VSrO₃I (space group Pnma, no. 62) by ML-r²SCAN => vibrational free energy (1000 K) -301 meV/atom
Co3PtFe2 (space group P4mm) by ML-r²SCAN => resistivity times mean free path along best axis 8.0 ×10⁻¹⁶ Ω m²